Neural-network predictions for real and hypothetical materials

1. MgCoGe<sub>2</sub> [Pnma]: ML-r2SCAN meta-GGA daylight through a 10 nm film 21 %
2. ZnAgY [P-62m]: ML-r2SCAN meta-GGA daylight through a 10 nm film 28 %
3. TiSiAg<sub>4</sub>Au<sub>3</sub> [P4/mmm]: ML-r2SCAN meta-GGA daylight through a 10 nm film 23 %
4. Zr2Be4PtSb3 [P6/mmm]: ML-r2SCAN meta-GGA daylight through a 10 nm film 26 %
5. Ni<sub>3</sub>ScSr<sub>2</sub>N<sub>4</sub> [P-4m2]: ML-r2SCAN meta-GGA daylight through a 10 nm film 53 %
6. In<sub>14</sub>Mg<sub>4</sub>LuLa<sub>4</sub>Sr<sub>7</sub>Ge<sub>2</sub> [P2/m]: ML-r2SCAN meta-GGA daylight through a 10 nm film 24 %
7. Bi<sub>4</sub>GaLa<sub>2</sub> [P-4m2]: ML-r²SCAN+rVV10 daylight through a 10 nm film 22 %
8. InPd<sub>5</sub>Eu [R-3m]: ML-r2SCAN meta-GGA daylight through a 10 nm film 24 %
9. GaMg<sub>14</sub>Si [Amm2]: ML-r2SCAN meta-GGA daylight through a 10 nm film 18 %
10. Zn<sub>3</sub>AgBi [Cmcm]: ML-r2SCAN meta-GGA daylight through a 10 nm film 15 %
11. In<sub>4</sub>Au<sub>3</sub>CaBa<sub>2</sub> [P-4m2]: ML-r2SCAN meta-GGA daylight through a 10 nm film 34 %
12. Rh<sub>5</sub>NbTi<sub>2</sub> [Pbam]: ML-r2SCAN meta-GGA daylight through a 10 nm film 13 %
13. Cu2TaRh3 [P4/mmm]: ML-r2SCAN meta-GGA daylight through a 10 nm film 17 %
14. Y2Ga [Pnma]: ML-r2SCAN meta-GGA daylight through a 10 nm film 28 %
15. Sr<sub>9</sub>Zr<sub>4</sub>Ge<sub>3</sub>Pd<sub>16</sub> [P6<sub>3</sub>mc]: ML-r2SCAN meta-GGA daylight through a 10 nm film 32 %
16. Ba<sub>4</sub>Sb<sub>2</sub>F [I4/mmm]: ML-r²SCAN+rVV10 daylight through a 10 nm film 50 %